Estimated by a model fitted to DFT

Fm-3m TaC(100) on C2/m Sc2Si2O7(010) | surrogate r2SCAN+rVV10 (remark: this method failed a lab check: work of separation) | ideal work of separation (W$_{sep}$) 1.5 J/m²
Cr(110) on Pt-ended PtCoO2(0001) (delafossite structure) | surrogate r2SCAN+rVV10 (remark: this method has passed no lab check, and failed one on pairs that react) | separation work 6.5 J/m²
R-3 MgTiO3(01-12) on Pnnm PtO2(010) | surrogate r2SCAN+rVV10 | ideal work of separation (W$_{sep}$) 1.1 J/m²
rhombohedral KPrTe$_{2}$ (10$\bar{1}$4) grown on zinc-blende BeTe (110) | surrogate r2SCAN+rVV10 | ideal work of separation (W$_{sep}$) 0.2 J/m²
orthorhombic BaSiO$_{3}$ (001) grown on trigonal AgScSe$_{2}$ (10$\bar{1}$2) | surrogate r2SCAN+rVV10 | ideal work of separation (W$_{sep}$) 0.9 J/m²
fluorite-type NiSi$_{2}$ (111) grown on hexagonal GaN (0001)A | surrogate r2SCAN+rVV10 (remark: this method failed a lab check: work of separation) | ideal work of separation (W$_{sep}$) 3.6 J/m²
tetragonal MnGa (001) grown on cubic ThN (100) | surrogate r2SCAN+rVV10 | ideal work of separation (W$_{sep}$) 2.2 J/m²
I-4 Ti3Ge(110) on Pm-3m PdCu3(110) | surrogate r2SCAN+rVV10 | ideal work of separation (W$_{sep}$) 3.6 J/m²
hexagonal Co (10$\bar{1}$0) grown on β-NaN$_{3}$ (11$\bar{2}$0) | surrogate r2SCAN+rVV10 (remark: this method failed a lab check: work of separation) | ideal work of separation (W$_{sep}$) 0.9 J/m²
tetragonal MoSi$_{2}$ (110) grown on pyrite-type PdSb$_{2}$ (111) | surrogate r2SCAN+rVV10 | ideal work of separation (W$_{sep}$) 2.9 J/m²
cubic CdF$_{2}$ (110) grown on cubic CaF$_{2}$ (110) | surrogate r2SCAN+rVV10 | ideal work of separation (W$_{sep}$) 1.7 J/m²
orthorhombic CaAg (001) grown on cubic TiW (110) [bcc (110)] | surrogate r2SCAN+rVV10 | ideal work of separation (W$_{sep}$) 2.2 J/m²